Surrogate-model predictions for known or invented materials:

crystal & symmetry & case & method & remark & (0/−1) defect level above the top of the valence band [eV] \\
\hline
Ge$_3$N$_{10}$Si$_3$Y$_2$ & P2$_1$2$_1$2$_1$ & point defect $\mathrm{N_{Ge}}$ & ML-HSE06 & further charges may be stable & 2.73 \\
CdS (cadmium sulphide) & F$\bar{4}$3m & point defect $\mathrm{Li_{Cd}}$ & ML-r2SCAN with HSE06 band edges & further charges may be stable & 0.25 \\
AlGa3P4 & P-43m & P on Al's site & ML-HSE06 & further charges may be stable & 2.12 \\
scheelite zirconium germanate & - & point defect $\mathrm{Vac_{Ge}}$ & ML-HSE06 & further charges may be stable & 2.15 \\
LiGa2AsSe2 & I-4m2 & Se vacancy & ML-r2SCAN with HSE06 band edges & further charges may be stable & 1.57 \\
GeLiSe$_2$ & P$\bar{1}$ & point defect $\mathrm{As_{Se}}$ & ML-r2SCAN with HSE06 band edges & further charges may be stable & 0.85 \\
AsCdInS & R3m & point defect $\mathrm{F_{As}}$ & ML-r2SCAN+rVV10 with HSE06 band edges & further charges may be stable & 1.10 \\
Ca2Hg2O2SeS & P3m1 & N on O's site & ML-r2SCAN with HSE06 band edges & further charges may be stable & 0.81 \\
Mg$_3$N$_3$Y & R$\bar{3}$m & point defect $\mathrm{As_{N}}$ & ML-HSE06 & further charges may be stable & 3.06 \\
GeNiO$_3$ & R3c & point defect $\mathrm{Al_{Ge}}$ & ML-r2SCAN with HSE06 band edges & further charges may be stable & 0.89 \\
Y2O2Se & P-3m1 & Se on O's site & ML-r2SCAN with HSE06 band edges & further charges may be stable & 3.13 \\
ScTaO$_4$ (scandium tantalate) & P2/c & point defect $\mathrm{Ta_{Sc}}$ & ML-r2SCAN with HSE06 band edges & further charges may be stable & 5.28 \\
HfO$_6$SnSr$_2$ & P4mm & point defect $\mathrm{Al_{Hf}}$ & ML-r2SCAN with HSE06 band edges & further charges may be stable & 1.09 \\
Ag2AlGaTe4 & I-4 & Ag vacancy & ML-r2SCAN+rVV10 with HSE06 band edges & further charges may be stable & 0.04 \\
Ba7TiN6 & Pbcn & Ti vacancy & ML-r2SCAN with HSE06 band edges & further charges may be stable & 1.52 \\
zinc-blende magnesium sulphide & - & point defect $\mathrm{N_{S}}$ & ML-r2SCAN with HSE06 band edges & further charges may be stable & 1.43 \\
Ba$_2$GeS$_{10}$Sb$_4$ & P4$_2$/mbc & point defect $\mathrm{N_{Ge}}$ & ML-r2SCAN+rVV10 with HSE06 band edges & further charges may be stable & 0.96 \\
Be$_2$GeO$_4$ & I4/mmm & point defect $\mathrm{Ge_{i}}$ & ML-HSE06 & further charges may be stable & 4.48 \\
orthorhombic CuC2N3 & Cmcm & Cu-site Nd & ML-r2SCAN+rVV10 with HSE06 band edges & further charges may be stable; 4f levels left out & 2.98 \\
Sc$_2$Se$_3$ (scandium(III) selenide) & Immm & point defect $\mathrm{N_{Se}}$ & ML-r2SCAN+rVV10 with HSE06 band edges & further charges may be stable & 0.00 \\
Ca$_2$O$_8$Se$_3$ & P$\bar{1}$ & point defect $\mathrm{La_{O}}$ & ML-r2SCAN with HSE06 band edges & further charges may be stable & 2.99 \\
WO$_2$Cl$_2$ (tungsten(VI) dichloride dioxide) & Pmc2$_1$ & point defect $\mathrm{Cl_{W}}$ & ML-r2SCAN with HSE06 band edges & further charges may be stable & 1.96 \\
Co$_4$Cr$_2$O$_{16}$Sc$_3$V$_3$ & P1 & point defect $\mathrm{Va_{O}}$ & ML-r2SCAN with HSE06 band edges & further charges may be stable & 2.18 \\
BeCaGe$_2$N$_4$ & I$\bar{4}$ & point defect $\mathrm{In_{Ca}}$ & ML-HSE06 & further charges may be stable & 3.34 \\
SrAl2S4 & Fddd & Mg on Al's site & ML-r2SCAN with HSE06 band edges & further charges may be stable & 1.03 \\
orthorhombic indium vanadate & - & point defect $\mathrm{N_{O}}$ & ML-r2SCAN with HSE06 band edges & further charges may be stable & 2.35 \\
O$_8$SiTi$_3$ & P3$_2$21 & point defect $\mathrm{Vac_{O}}$ & ML-DD-RSH-CAM & further charges may be stable & 6.63 \\
BMoNdO$_6$ & P2$_1$/c & point defect $\mathrm{Vac_{B}}$ & ML-HSE06 & further charges may be stable; 4f levels left out & 2.50 \\
Cu$_2$GeS$_2$Se$_2$Zn & Pmn2$_1$ & point defect $\mathrm{Co_{Ge}}$ & ML-r2SCAN with HSE06 band edges & further charges may be stable & 0.43 \\
ordered Mg$_{0.75}$Zn$_{0.25}$O & Cm & point defect $\mathrm{N_{O}}$ & ML-HSE06 & further charges may be stable & 2.35 \\
InLaMgTe$_4$ & I$\bar{4}$ & point defect $\mathrm{Vac_{La}}$ & ML-r2SCAN with HSE06 band edges & further charges may be stable & 0.36 \\
Ag4SiO4 & P42/n & interstitial O & ML-HSE06 & further charges may be stable & 1.16 \\